SrAuIn2 (I4/mmm) by ML-r2SCAN -> speed of longitudinal sound waves 3.0 km s⁻¹
KMgZn2(AlO3)2F (P-31c) by ML-HSE06 -> predicted minimum direct band gap 5.0 eV
Y3Pd4Al2 (C2/m) by ML-r2SCAN -> N(EF) 0.58 per eV per atom
VCrSi4 (C2/m) by ML-r2SCAN -> real part of the dielectric constant at a wavelength of 633 nm 17
BaCu7Ti8O24 (Pm-3m) by ML-r2SCAN -> shear-wave speed cs 4.5 km s⁻¹
Ru6Al (I4/mmm) by ML-r2SCAN -> largest principal plasma frequency 5.4 eV
Ca6Co2Te4AsIr3 (P-62m) by ML-r²SCAN+rVV10 -> lowest unscreened intraband plasma energy over electric-field directions 0.4 eV
Sb2Te2Se (R3m) by ML-r²SCAN+rVV10 and r²SCAN -> binding energy of the hole polaron 6 meV
NaCa6GdF16 (P-1) by ML-r2SCAN -> refractive index (RI) 1.50
Sr2Ir4Ge3Sb (Pnn2) by ML-r2SCAN -> cohesive energy Ec 5.2 eV/atom
Cu6InGe (P-6m2) by ML-r2SCAN -> interband contribution to ε2 at 1.25 eV 13
Mg4V4O11 (Pm) by ML-r²SCAN+U and HSE06 -> highest polar LO phonon frequency 787 cm-1
Rb2CrS2 (Immm) by ML-r²SCAN + SOC -> magnitude of the conduction-band spin splitting 0 meV
BaScAl2AgSe6 (P2_1/m), T = 300 K by ML-r2SCAN -> c-axis phonon thermal conductivity kph 0.5 W m⁻¹ K⁻¹
Ca3Fe4Al12 (P6_3/mmc) by ML-r2SCAN -> interband ε2 averaged over 800–2500 nm 35
La2PdV10 (I4/mmm) by ML-r2SCAN -> reflectance at 650 nm 60 %
Rb5NCl2 (R-3m) by ML-r2SCAN -> predicted minimum direct band gap 0.5 eV
Rb3Al2Sb3 (Cmcm) by ML-r²SCAN+rVV10 -> predicted direct gap Eg,dir with spin-orbit coupling included 0.9 eV
P2_1/m V2O5(001)/P-3m1 Pr2O3(0001) interface by ML-r²SCAN+rVV10 -> shortest nearest-neighbour distance across the interface 2.6 angstrom
Ba2TaCoSbWO10 (P2_1/m) by ML-r²SCAN+U -> separation between the lowest conduction band and the next one of the same spin 0.1 eV
Ca3La2In2Au3O8 (I-4m2) by ML-r2SCAN -> C33 174 GPa
BaYAgO3 (C2/m) by ML-r²SCAN + SOC -> r2SCAN-calculated gap including spin-orbit effects 2.3 eV
Sb2O2BrI (P4mm) by ML-r²SCAN + SOC -> spin splitting of the valence band 31.8 meV
K3Na2NpO6 (P1) by ML-r2SCAN -> cohesive energy Ec 4.4 eV/atom
CrFe5Ir6 (Immm) by ML-r2SCAN -> largest principal plasma frequency 3.3 eV
Ge2BZn (P4/mmm) by ML-r2SCAN -> daylight transmission at 10 nm thickness 21 %
KNaCaO2 (C2/c) by ML-r2SCAN -> speed of longitudinal sound waves 5.5 km s⁻¹
Si11SbMo2Pt6 (P4_2/mmc) by ML-r2SCAN -> reflectance at 633 nm 46 %
CeSn2Te6 (P-31m) by ML-HSE06 -> predicted band gap with SOC 0.0 eV
Sr2PtH6 (Cmce) by ML-r²SCAN shifted to the HSE06 gap -> real part of the complex refractive index at 589 nm 3.0
Sr2Ga2Te5 (Pbca), iodine substitutional on gallium, growth conditions giving the lowest defect formation energy by ML-r²SCAN+rVV10 with HSE06 band edges (remark: further charges may be stable) -> defect formation energy of the -1 charge state for EF at the valence band edge 3.0 eV
ordered ZrGa0.5Al1.5 (Cmmm) by ML-r2SCAN -> interband contribution to ε2 at 3 eV 18